Estimates, from a fitted model

Assume the ML-estimated band gap of CsLu₇Te₁₁ is 1.38 eV.
Assume the ML-estimated lattice constant a of K5TaC8N8 [I-4] is 0.730 nm.
Assume the ML-estimated coefficient of thermal conductivity of Ga₂Mn₂O₇ is 12.7 W/(m K).
Assume the ML-estimated bulk modulus of LiH₃(GaO₃)₂ is 53 GPa.